Estimates, from a fitted model

# ML-estimated band gap [electron-volts]; ML-estimated volume modulus [GPa]; ML-estimated average atomic volume [Å³ per atom]
Gd2SiO5, 6.36 116 13.29
Te3PbI14, 1.47 10.6 43.2
BaCu₂Se₄Ge₀.₅Pb₀.₅, 1.49 43.5 25.5
Al2Ag2GeSe6, 2.25 40.5 24.2
DyTm3S6 (P21/m), 2.27 78 22.4
FeBi₀.₂₅In₀.₇₅Ti₃O₉, 2.23 197 10.97
O₀.₀₅C₀.₉₅, 1.91 107 8.73
BaZrN₁.₂As₀.₈ (P4/nmm, No. 129), 1.01 74 21.9